Estimates, from a fitted model

For each compound: ML-estimated volume per atom [Å³]; ML-estimated Debye temperature [K]; ML-estimated rigidity modulus [GPa]
HfEuKS4 | 25.4 220 19.5
Ca2YPW2O12 | 12.36 390 42.2
Sn3Sr8As10O23 | 16.73 310 29.7
Tl2C3O9 | 13.03 240 17.7
Sr2PNO3 | 13.96 400 40.4
Cs5Te19 | 40.8 130 9.0
SrCdV2O7 | 14.06 350 30.2
PtGe3O6 | 12.37 400 54
Fe6EuGe6 | 14.49 400 76
Er2Li8S3O16 | 10.81 480 36.6
Li6Gd4Zn6Si4O23 | 11.31 460 55
Gd3TaO7 | 13.66 410 79
CsGe4P5H2O6 | 18.69 260 16.1
Nb2Sm4S3 | 22.4 260 41.6
Mg1.92Ba0.08OsS6 | 18.57 340 35.3
Na2Mn3H10S3O18 | 10.15 410 20.8